Surrogate-model predictions

## zinc-blende InP (F-43m), C on In's site next to interstitial Na
ML-HSE06 results
remark: shallow levels aren't counted
transition level above valence band (+2/0): 0.86 eV

## rutile SnO2 (P42/mnm), Ca on Sn's site next to interstitial Li
ML-HSE06 results
remark: shallow levels aren't counted
transition level above valence band (+1/0): 0.56 eV

## 2H-tungsten diselenide (P6_3/mmc), As_Se-Nb_W
surrogate HSE06 results
remark: shallow levels aren't counted
transition level above valence band (0/-1): 0.32 eV

## β-silicon nitride, Ti_Si-Fe_i
estimated HSE06 results
remark: shallow levels aren't counted
transition level above valence band (+2/+1): 0.62 eV

## 4H-SiC (P63mc), Ag on C's site next to P on C's site
ML-predicted HSE06 results
remark: shallow levels aren't counted
transition level above valence band (+2/+1): 0.57 eV

## rhombohedral lanthanum aluminate (R-3c), C_Al-Mg_Al
ML-HSE06 results
remark: shallow levels aren't counted
transition level above valence band (+3/+2): 0.24 eV

## hafnium oxide (Pca2_1), Nb_Hf-H_i
ML-predicted HSE06 results
remark: shallow levels aren't counted
transition level above valence band (-2/-3): 5.58 eV

## wurtzite gallium nitride, Ga_i-Li_i
surrogate HSE06 results
remark: shallow levels aren't counted
transition level above valence band (+4/+2): 1.54 eV

## h-boron nitride (P6_3/mmc), Be_B-Cl_i
estimated HSE06 results
remark: shallow levels aren't counted
transition level above valence band (+1/0): 0.12 eV

## diamond cubic silicon (Fd-3m), C_i-Ni_i
estimated HSE06 results
remark: shallow levels aren't counted
transition level above valence band (+1/0): 0.18 eV

## cubic gallium phosphide, Cl_P-O_P
estimated HSE06 results
remark: shallow levels aren't counted
transition level above valence band (+3/+1): 0.55 eV

## alpha-quartz silica (P3_221), C_i-C_i
estimated HSE06 results
remark: shallow levels aren't counted
transition level above valence band (0/-1): 5.76 eV